Ga6CoGe4S15 (P-1) was studied in ML-HSE, where its electronic part of the relative permittivity (ε$_{el}$) equals 6.08.
Within ML-r²SCANh, Rb$_{4}$Ca$_{5}$Tl$_{6}$Se$_{10}$ (Cmcm) is found to have an electronic part of the relative permittivity (ε$_{el}$) of 5.63.
Rb$_{2}$YF$_{5}$ (Pnma) was studied in ML-HSE, where its electronic part of the relative permittivity (ε$_{el}$) equals 2.09.
CsHg(BrO$_{3}$)Cl$_{2}$ (P6$_{3}$/mmc) was studied in ML-HSE, where its electronic part of the relative permittivity (ε$_{el}$) equals 2.80.